| Compound | Symmetry | Theory | ε$_s$ |
|---|---|---|---|
| monoclinic Y$_{17}$Bi$_3$HF$_{59}$ | P2$_1$/m | ML-DFT-r2SCAN | 12 |
| orthorhombic Nb$_2$V$_4$O$_9$ | Pbcn | ML-r2SCAN+U and HSE06 | 16 |
| tetragonal Cu$_2$HgTiTe$_4$ | P$\bar{4}$2m | ML-r2SCAN and PBEsol+U | 16 |
| trigonal AlGeSe$_3$ | P$\bar{3}$1m | ML-DFT-r2SCAN | 11 |
| tetragonal K$_3$PaF$_8$ | I4/mmm | ML-DFT-r2SCAN | 6.5 |
| TiMg2Co3O8 | R3m | ML-r2SCAN+U and HSE06 | 12 |
| rhombohedral Co$_2$TaSbO$_6$ | R3 | ML-r2SCAN+U and HSE06 | 25 |
| Au2LiPS4 | I-4 | ML-DFT-r2SCAN | 13 |
| TiOF2 | Pca21 | ML-r2SCAN and r2SCAN+rVV10 | 19 |
| monoclinic Ba$_2$SiTe$_2$Se$_2$ | P2$_1$/m | ML-r2SCAN and r2SCAN+rVV10 | 12 |
| SrCa2Nb2O8 | P21 | ML-r2SCAN0 | 18 |
| Cu2CoCrO4 | P-3m1 | ML-r2SCAN+U and HSE06 | 9 |
| cubic Na$_{30}$LaY$_2$Sn$_{36}$ | I$\bar{4}$3m | ML-DFT-r2SCAN | 19 |
| RbLiYTaO5 | P4/nmm | ML-DFT-r2SCAN | 13 |
| triclinic Ca$_2$MgGa$_3$Ge$_3$H$_3$ | P$\bar{1}$ | ML-DFT-r2SCAN | 23 |
| LuBO3 | Cmcm | ML-DFT-r2SCAN | 12 |
| rhombohedral Sr$_2$PbB$_6$O$_{12}$ | R$\bar{3}$c | ML-DFT-r2SCAN | 9 |
| orthorhombic Na$_2$S·5H$_2$O | Cmcm | ML-r2SCAN and r2SCAN+rVV10 | 5.8 |
| tetragonal GdCuOS | P4/nmm | ML-DFT-r2SCAN | 20 |
| SrNb2N4 | P21 | ML-DFT-HSE06 | 13 |
| monoclinic CsAuCl$_4$ (cesium tetrachloroaurate) | C2/c | ML-r2SCAN and r2SCAN+rVV10 | 5.0 |
| monoclinic AgBiGe$_2$Se$_4$ | Cm | ML-DFT-r2SCAN | 57 |
| RbBa4Bi3O | I4/mcm | ML-r2SCAN and r2SCAN+rVV10 | 15 |
| Ac2ZnSbSe5 | Pnma | ML-r2SCAN+rVV10 | 25 |
| Mn3V4Zn4CdO16 | P21 | ML-DFT-r2SCAN | 14 |
| RhTa2O6 | P42/mnm | ML-DFT-r2SCAN | 33 |
| ZnHgSeS | P21/c | ML-r2SCAN and r2SCAN+rVV10 | 14 |
| monoclinic BaMgSiS$_4$ | P2$_1$/m | ML-DFT-r2SCAN | 12 |
| BiScS3 | P21/m | ML-r2SCAN and r2SCAN+rVV10 | 27 |
| rhombohedral Sb$_2$S$_3$ (antimony trisulfide) | R$\bar{3}$m | ML-r2SCAN+rVV10 | 187 |
| Ni3TiO5 | R-3m | ML-r2SCAN+U and HSE06 | 15 |
| monoclinic AgFe$_2$F$_8$ | C2/m | ML-r2SCAN+U and HSE06 | 9 |